# Properties predicted by machine learning (not simulated directly)

ML-r²SCAN+rVV10 with HSE06 band edges run on H16C20Br2N2O5 (C2/c), V_H (remark: further charges may be stable) finished: acceptor ionization energy (0/−1) = 2.30 eV
ML-HSE06 run on WS2 (R3m), H_i (remark: further charges may be stable) finished: acceptor ionization energy (0/−1) = 1.33 eV